## orthorhombic NaRb$_{3}$H$_{4}$ (Cmcm)
ML-DFT (r2SCAN) results
hole mass: 2.3 m_e

## AlAs0.6875P0.3125/In0.375Ga0.625As0.875P0.125 on Ge(110)
ML-HSE06+SOC results
remark: this method failed a lab check
electron barrier from the first layer into the second: -0.2 eV

## tetragonal VTi$_{2}$Mn$_{2}$LiO$_{8}$ (P4$_{3}$2$_{1}$2)
ML-r2SCAN+U results
mean electron effective mass: 6 m_e

## Sc2MnAg6Sn2Pt2 (F-43m), (110) surface
ML-DFT (r2SCAN) results
work function: 4.2 eV

## NbS$_{2}$/single-layer SnSe$_{2}$ junction
ML-r2SCAN+rVV10 results
unrelaxed work of separation: 0.3 J/m²

## rhombohedral Ti$_{5}$Y$_{8}$CNO$_{6}$ (R$\bar{3}$)
ML-DFT (PBEsol) results
predicted band gap: 0.0 eV

## triclinic ZnHgSi$_{2}$As$_{3}$P (P1), Pd$_{i}$
an ML model of the study of a defect (r2SCAN+rVV10, against HSE06's band edges) results
remark: further charges may be stable
defect's formation energy in mid-gap, under the growth that favours it: 1.7 eV

## Al(111)/K-terminated cubic perovskite-type KMgF$_{3}$(001)
ML-r2SCAN+rVV10 with HSE06 band edges results
electron barrier: 3.7 eV

## rhombohedral SnIn$_{2}$CaO$_{6}$ (R3), Vac$_{Sn}$
ML-hybrid DFT (HSE06) results
remark: further charges may be stable
transition level above valence band (0/-1): 2.2 eV

## trigonal Pd$_{6}$Zn$_{14}$MnHfLa (P$\bar{3}$)
ML-DFT (r2SCAN) results
plasma frequency: 3.5 eV

## tetragonal Al$_{2}$ZnCr (P4/mmm)
ML-DFT (r2SCAN) results
plasma frequency: 5.1 eV

## Sr₃Tm₈PbS₁₆ (R-3c)
ML-DFT (r2SCAN) results
bulk modulus: 67 GPa

## hexagonal Pr(0001)/orthorhombic Ag$_{2}$GeS$_{3}$(010)
ML-r2SCAN+rVV10 with HSE06 band edges results
remark: this method failed a lab check; 4f levels left out
electron barrier: 0.2 eV

## La(001)/orthorhombic perovskite-type CaZrO$_{3}$(001)
ML-r2SCAN+rVV10 with HSE06 band edges results
electron barrier: 0.7 eV

## rhombohedral Al$_{2}$CaSe$_{2}$S$_{2}$ (0001) surface (R$\bar{3}$m)
ML-r2SCAN+rVV10 results
ionization energy: 6.0 eV

## monoclinic MnSr$_{3}$B$_{4}$O$_{10}$ (P2$_{1}$/c)
ML-hybrid DFT (HSE06) results
electronic permittivity: 2.8

## triclinic Cu$_{5}$Co$_{2}$LiP$_{5}$O$_{19}$ (P1)
ML-hybrid DFT (HSE06) results
predicted band gap: 2.4 eV

## monoclinic Ag$_{3}$Rb$_{2}$FrP$_{2}$ (P2$_{1}$/m)
ML-hybrid DFT (HSE06) results
predicted band gap: 1.8 eV

## monoclinic Cu$_{2}$O$_{5}$Mo (10$\bar{1}$) surface (C2/m)
ML-r2SCAN+U results
ionization energy: 7.1 eV

## hexagonal AuBaSb (P6$_{3}$/mmc), interchange of one Au atom and one Sb atom, charge: 0
ML-r2SCAN+rVV10 results
energy to exchange two nearby atoms: 1.8 eV

## orthorhombic NbMnP$_{2}$ (Cmcm), neutral Vac$_{P}$, μ_P at the P-rich limit
ML-DFT (r2SCAN) results
formation energy: 2.3 eV

## CoTa on amorphous Al2O3 with 4.5 O/nm² between them
ML-DFT (r2SCAN) results
remark: a learned potential made the glass; this method failed a lab check
effective work function: 4.3 eV

## (La$_{2}$O$_{3}$)$_{0.46}$(SiO$_{2}$)$_{0.453}$(MgO)$_{0.088}$ glass
an ML model of a learned potential results
density: 5.2 g/cm³

## amorphous S21Sb3Se76
ML-hybrid DFT (HSE06) results
remark: a learned potential made the glass
predicted gap without tail states: 2.3 eV